All values below are estimates from a machine-learned model of what the named method would give, not calculations or measurements. Some random noise has been added.

Applied to the Ta interstitial at the VCoSi (relaxed from COD 8102916)/Si(111) interface (remark: an idealized interface), ML-r2SCAN gives the interface segregation energy as -2.4 eV.
In the ML-r2SCAN description of the W(110)/Co2Si-type Ni2Si(210) interface after the addition of an amount of N equivalent to 0.83 ML (remark: not checked against measurements), the separation energy per unit area (after relaxation, impurity kept on the side that minimizes the energy) is about 1.83 J/m2.
Based on ML-r2SCAN, the dopant segregation energy for a substitutional Be atom at the interface between V and Ge(110) (remark: an idealized interface) is estimated at about -0.8 eV.
When the defect in silicon made by adding the W interstitial to the Be3V complex (remark: all defects neutral) is treated with ML-HSE06, the stepwise interstitial binding energy is about 2.2 eV.
The ML-r2SCAN+rVV10 data give the relaxed adhesion energy (work per area to split the interface, minimized over which surface keeps the impurity) for the Bi(0001)/MoO2(-101) (tugarinovite structure) interface after the addition of 4.4e14 C atoms per square centimetre (remark: this method has passed no lab check, and failed one on pairs that react) as 0.3 J/m².
Going by ML-HSE06, the neutral-state binding energy for a complex of one Pd atom in an interstitial position and a single O atom replacing As at nearest-neighbour separation in zinc-blende BAs should be about 3.1 eV.
The short answer is that the ML-r2SCAN impurity-modified work of separation for the La(111)/rock salt-type HfC(001) junction incorporating 8.2e14 atoms/cm² of B (remark: not checked against measurements) is about 2.7 J/m².
The binding energy (energy released when two neutral defects form a neutral pair) obtained with ML-HSE06 for the B interstitial with the Mg-on-Zn substitution as its nearest neighbour in crystalline InGaZnO4, with Ga and Zn ordered in rows is about 0.9 eV.
